Surrogate-model predictions

When C occupying one Si site directly beside one Ag atom in place of a host C atom in 4H-SiC is calculated with surrogate HSE06, the fixed-charge binding energy (q = -2) is 2.09 eV.

We ran surrogate HSE06 on a nearest-neighbor pair of interstitial O and a Mo atom occupying a Ga site in beta-Ga2O3 [C2/m] and found that its fixed-charge binding energy (q = 0) is 1.49 eV.

When Na on Al's site next to Sn on Al's site in α-Al2O3 is calculated with ML-HSE06, the association energy for Na_Al(-2) + Sn_Al(-1) → Na_Al–Sn_Al(-3) is -0.49 eV.